Estimated by a model fitted to DFT

cubic diamond (C), Zr_{C}–S_{C} | estimated HSE | binding energy (> 0 is attractive) for Fermi level at the conduction band minimum 1.62 eV